Estimated by a model fitted to DFT

MgPd(100)/TiN(100) by surrogate r2SCAN+rVV10 → work of separation 1.93 J/m²
AlTi4N3(0001)/MnGa(001) by surrogate r2SCAN+rVV10 → work of separation 4.25 J/m²
Fm-3m Cs2PtCl6(100) on R-3m KBiS2(11-20) by surrogate r2SCAN+rVV10 → work of separation 0.3 J/m²
Pm-3m HoRh(110) on P63/mmc Dy(0001) by surrogate r2SCAN+rVV10 → work of separation 2.44 J/m²
Ca(110)/Ir(100) by surrogate r2SCAN+rVV10 → work of separation 3.7 J/m²
FeAs2(001)/RuP2(010) by surrogate r2SCAN+rVV10 → work of separation 2.82 J/m²
hexagonal C(0001)/fcc Co(100) by surrogate r2SCAN+rVV10 → work of separation 0.68 J/m²
CrSi2(10-10)/InBr(010) by surrogate r2SCAN+rVV10 → work of separation 1.28 J/m²